A machine-learned model estimated all of the following values to approximate the stated functional; they are not calculations or measurements. Some random noise has been added.

In this work, the relaxed separation work (lower of the values for leaving the impurity on the film or on the substrate) for the interface between TiAl(101) and tetragonal zirconia-type HfO2(101) containing 6.7e14 atoms/cm² of B (remark: this method failed a lab check: a work of adhesion's change between two substrates) at the ML-r2SCAN+rVV10 level is 1.3 J/m².
In ML-r2SCAN, the relaxed film-substrate work of separation associated with the Ba(110)/Sc2O3(110) (bixbyite structure) interface after the addition of Si impurities at 8.1e14 cm⁻² (remark: not checked against measurements) is 0.64 J/m².
For the Re(0001)/TiO2(101) (rutile structure) stack with N at an areal density of 13.0 nm^-2 between the layers (remark: this method failed a lab check: a work of adhesion's change between two substrates), the ML-r2SCAN+rVV10 work of adhesion (energy per area to part the interface into relaxed surfaces, leaving the impurity where the energy is lower) is 0.7 J/m².
The ML-r2SCAN+rVV10 number for the relaxed separation work of the interface between Al3Sc(111) and delafossite-type PtCoO2(01-12) containing an amount of F equivalent to 0.62 ML (remark: this method has passed no lab check, and failed one on pairs that react) is about 1.7 J/m2.
If you need the impurity-modified work of separation for Sc(0001) in contact with TiSi-ended Ti5Si3(0001) (Mn5Si3 structure) across an interface containing 1.4e15 Al atoms per square centimetre (remark: this method has passed no lab check, and failed one on pairs that react), ML-r2SCAN+rVV10 gives 2.7 J/m2.
For the Pt(001)/Y2Si2O7(110) (thortveitite structure) interface after the addition of a sheet density of 5.0e14 B atoms per cm² (remark: not checked against measurements), we find the ML-r2SCAN relaxed separation work (lower of the values for leaving the impurity on the film or on the substrate) to be about 0.9 J/m2.
The ML-r2SCAN number for the relaxed work of separation of the Au(111)/HfO2(-111) (baddeleyite structure) interface after the addition of 9.2 S atoms per square nanometre (remark: not checked against measurements) is about 0.2 J/m².
For the work of separation (relaxed separated slabs minus the joined interface, per unit area, with the impurity on its preferred side) of the interface between La(001) and wurtzite-type GaN(11-20) containing O at an areal density of 13.2 nm^-2 (remark: this method failed its lab check), ML-r2SCAN+rVV10 yields 1.1 J/m².
The table lists the ML-r2SCAN+rVV10 separation energy per unit area (after relaxation, impurity kept on the side that minimizes the energy) for Ag(111) on Ta-ended TaB2(0001) (aluminium diboride structure) with 1.0e15 Cl atoms per square centimetre between them (remark: this method has passed no lab check, and failed one on pairs that react) as 0.5 J/m².
What does ML-r2SCAN give for the relaxed work of separation (impurity left on the energetically preferred surface) of Os(0001) on Ni2Si(210) (Co2Si structure) with 0.89 ML of Cl trapped beneath the film (remark: not checked against measurements)? 1.5 J/m2.
Checked the ML-r2SCAN film-substrate work of separation (including relaxation, with the impurity remaining on the surface where it is more stable) for ZrO2(111) (baddeleyite structure) covered first with a sheet density of 9.4e14 O atoms per cm² and then with Cd(0001) (remark: not checked against measurements) and got about 0.5 J/m².
The impurity-modified work of separation for an overlayer of Rh(001) on δ-MoN-type MoN(10-11) with 7.0 atoms/nm² of S at the buried interface (remark: this method has passed no lab check, and failed one on pairs that react), according to ML-r2SCAN+rVV10, is about 1.77 J/m2.
The ML-r2SCAN+rVV10 functional places the relaxed separation work for V(110) deposited over Al at 8.3 atoms per nm² on X1 oxyorthosilicate-type La2SiO5(-101) (remark: this method failed a lab check: a work of adhesion's change between two substrates) at 1.2 J/m2.
If ML-r2SCAN+rVV10 is used for an interface holding 3.0 atoms of F per square nanometre between Au(001) and Hf-ended orthorhombic perovskite-type SrHfO3(101) (remark: this method failed a lab check: a work of adhesion's change between two substrates), the resulting work of separation (relaxed separated slabs minus the joined interface, per unit area, with the impurity on its preferred side) is about 1.2 J/m².
ML-r2SCAN+rVV10 | Ta(110) in contact with HfC(001) (rock salt structure) across an interface containing 1.0e15 F atoms per square centimetre (remark: this method has passed no lab check, and failed one on pairs that react) | work of separation | 0.7 J/m2
The predicted work of separation for the Re(0001)/anti-anatase-type Mo2N(001) interface with N at 0.40 monolayer coverage (remark: not checked against measurements), using ML-r2SCAN, is 2.7 J/m².
Density functional theory with ML-r2SCAN+rVV10 puts the relaxed separation energy per unit area for Bi(0001) deposited over 6.4 atoms of F per square nanometre on MnP-type NiSi(210) (remark: this method has passed no lab check, and failed one on pairs that react) at 0.4 J/m².
Estimated relaxed work of separation (impurity left on the energetically preferred surface) for a film of Tl(0001) on V-ended aluminium diboride-type VB2(0001) with an amount of C equivalent to 0.86 ML at the interface (remark: this method has passed no lab check, and failed one on pairs that react) (ML-r2SCAN+rVV10): 1.5 J/m².
